Machine-learning estimates, not calculations

1. Sr(001) on BeO(11−20) (wurtzite structure): ML-estimated r²SCAN+rVV10 (remark: this method failed a lab check: a work of adhesion's change between two substrates) interface separation energy 0.47 J/m²
2. CoGe2 (110)/SrAs (10-10) interface: ML-estimated r²SCAN+rVV10 (remark: this method failed a lab check: work of separation) work of separation per unit area 1.72 J/m²
3. ZnAl2O4 (100)/LaOF (001) interface: ML-estimated r²SCAN+rVV10 work of separation per unit area 2.86 J/m²
4. NbB (111)/Au2O3 (010) interface: ML-estimated r²SCAN+rVV10 (remark: this method failed a lab check: work of separation) work of separation per unit area 4.74 J/m²
5. SrMg2Bi2 (0001)/BeO (0001)A interface: ML-estimated r²SCAN+rVV10 work of separation per unit area 1.52 J/m²
6. OsSi (100)/RuGe (100) interface: ML-estimated r²SCAN+rVV10 work of separation per unit area 4.85 J/m²
7. ScAl3 (111)/AlInAs2 (100) [zincblende (110)] interface: ML-estimated r²SCAN+rVV10 (remark: this method failed a lab check: work of separation) work of separation per unit area 1.47 J/m²
8. YPt3 (110)/ScPt (110) interface: ML-estimated r²SCAN+rVV10 work of separation per unit area 4.12 J/m²